Predictions of a model fitted to DFT for real and hypothetical materials (not simulated directly)

[ML-DFT-r2SCAN] cubic MgZrRuSn (No. 216): bulk modulus (K) = 137 GPa
[ML-DFT-r2SCAN] tetragonal La₄Zn₃Fe₄Cu₆Pt₅ (No. 99): bulk modulus (K) = 112 GPa
[ML-DFT-r2SCAN] monoclinic CsAlSe₂ (No. 15): bulk modulus (K) = 15 GPa
[ML-DFT-r2SCAN] orthorhombic Ba₃Li₃In₂GaS₁₂ (No. 74): bulk modulus (K) = 45 GPa
[ML-DFT-r2SCAN] orthorhombic CoSbIn (No. 31): bulk modulus (K) = 83 GPa
[ML-DFT-r2SCAN] tetragonal SrZrTi₅CoSi₂Pd (No. 119): bulk modulus (K) = 101 GPa
[ML-DFT-r2SCAN] orthorhombic Ba₃Ni₂GeSi (No. 44): bulk modulus (K) = 37 GPa
[ML-DFT-r2SCAN] AgInTe4Se8 (F-43m): bulk modulus (K) = 45 GPa
[ML-r2SCAN+rVV10] hexagonal As₂GeTe₂ (No. 194): bulk modulus (K) = 33 GPa
[ML-DFT-r2SCAN] tetragonal Ca₂PtCuP₂ (No. 115): bulk modulus (K) = 89 GPa
[ML-DFT-r2SCAN] tetragonal Mg₅Pt₄Si₁₀ (No. 127): bulk modulus (K) = 114 GPa
[ML-DFT-r2SCAN] triclinic Gd₉BiO₁₅ (No. 2): bulk modulus (K) = 128 GPa